According to ML-r2SCAN, KRbBi2Mo4O16 [C2/c] has a vibrational contribution to the free energy at 100 K of 60 meV atom⁻¹.
According to ML-r2SCAN+rVV10 with HSE06 band edges, R-3m B6O(0001) on Fm-3m Tl2PtCl6(111) has a conduction band lineup (B6O measured from Tl2PtCl6) of 0.2 eV.
According to ML-r2SCAN, La4In2GeAs [P42/mcm] has a N(E_F) including spin-orbit coupling of 0.7 per eV per atom.
According to ML-r2SCAN+rVV10, melt-quenched amorphous lanthanum aluminum titanium oxide (Al/(La+Al+Ti) = 0.29, Ti/(La+Al+Ti) = 0.13) (remark: a learned potential made the glass) has an average cation coordination number of 5.9.
At the ML-r2SCAN+rVV10 level, Cs2Y2Sb2Te [I4/mmm, No. 139] shows a resistivity × MFP, worst axis of 232 ×10⁻¹⁶ Ω m².
According to ML-r2SCAN+rVV10, Ba3Na4Sc3Br21 [Pna2_1, No. 33] has a ΔE to next CB of 0.0 eV.
According to ML-optB86b-vdW, CaMn3Te2S2 [P4/nnc, No. 126] has a net magnetic moment μ of 0.00 μ_B/atom.
At the ML-r2SCAN level, LiMoO3Cl [P2_1/m, No. 11] shows an electronic polarisability of 10 Å³ per formula unit.
According to ML-r2SCAN, In9B2C [Aem2, No. 39] has a reflectivity for light of wavelength 650 nm of 76 %.
According to ML-r2SCAN, SrPdTeO6 [P312] (at 300 K) has a mode-heat-capacity-weighted average anharmonic linewidth as a percentage of frequency of 0.8.
According to ML-r2SCAN, Cs3Ac(AsO4)2 [P-3m1, No. 164] has a ΔE to next CB of 1.2 eV.
According to ML-r2SCAN+rVV10, Ba2Zn2SbAsO [I4mm] (at 300 K) has a constant-volume heat capacity of 1.7 MJ/(m³ K).
According to ML-r2SCAN, Ba5Zn9SbPd9Rh [C2/m] has an interband imaginary permittivity ε″ at 5 eV of 4.4.
At the ML-r2SCAN+rVV10 level, Rb3BiS3 [P2_1, No. 4] shows a Poisson ratio of 0.29.
At the ML-r2SCAN level, a (001)-oriented CrFe2B4 surface [Immm, No. 71] shows an average surface stress (f_xx + f_yy)/2 (positive in tension) of 2.3 N/m.
According to ML-r2SCAN+rVV10, monoclinic HfZrO4 (001) [ferroelectric hafnia (100)] on B6O (0001) has a shortest nearest-neighbour distance across the interface of 1.5 Å.